compound & theory & remark & work of separation [J/m2] \\
\hline
tetragonal FePd(100)/hexagonal Pt$_2$Ge(10$\bar{1}$0) interface & ML-r2SCAN+rVV10 & this method failed a lab check & 3.73 \\
rhombohedral RbLaO$_2$(10$\bar{1}$4)/TiO$_2$(100) [P4$_2$/mnm] interface & ML-r2SCAN+rVV10 & this method failed a lab check & 0.49 \\
cubic Li(100)/cubic LaMg(110) interface & ML-r2SCAN+rVV10 & this method failed a lab check & 1.13 \\
hexagonal WC(11$\bar{2}$0)/tetragonal Mo$_2$N(100) interface, coincidence cell 2 & ML-r2SCAN+rVV10 & this method failed a lab check & 4.60 \\
Fm-3m Pt(100) on Pbam Ca2SnO4(010), fit 2 & ML-r2SCAN+rVV10 & this method failed a lab check & 1.98 \\
R-3c AlF3(10-14) on Fm-3m Cs2SnCl6(100) & ML-r2SCAN+rVV10 & this method failed a lab check & 0.25 \\
hexagonal AlN(10$\bar{1}$0)/trigonal La$_2$O$_3$(0001) interface & ML-r2SCAN+rVV10 & this method failed a lab check & 2.12 \\
Im-3m Cr(110) on Pnma YScO3(001) & ML-r2SCAN+rVV10 & this method failed a lab check & 2.56 \\
I41/amd ScVO4(101) on P4/nmm BiOCl(001) & ML-r2SCAN+rVV10 & this method failed a lab check & 0.34 \\
orthorhombic CaAg(010)/orthorhombic HfSi(210) interface & ML-r2SCAN+rVV10 & this method failed a lab check & 1.62 \\
cubic YSe(100)/hexagonal Ta$_2$GaC(0001) interface & ML-r2SCAN+rVV10 & this method failed a lab check & 2.26 \\
rhombohedral CdCl$_2$(0001)/hexagonal Ca$_5$P$_3$O$_{12}$F(11$\bar{2}$0) interface & ML-r2SCAN+rVV10 & this method failed a lab check & 0.24 \\